Machine-learning estimates, not calculations

## NaNO₃(101̄1) on Cu₂ZnGeS₄(001)
ML-r2SCAN+rVV10 results
work of separation: 0.37 J m⁻²

## Pm-3n Mo3Ge(100) on P-3m1 CaMg2N2(10-11)
ML-r2SCAN+rVV10 results
remark: this method failed a lab check: work of separation
work of separation: 2.18 J m⁻²

## LaSe(100) on Nb₄AlC₃(0001)
ML-r2SCAN+rVV10 results
work of separation: 1.84 J m⁻²

## Pm-3m PdCu3(111) on P-31m PbSb2O6(11-20)
ML-r2SCAN+rVV10 results
remark: this method failed a lab check: work of separation
work of separation: 1.58 J m⁻²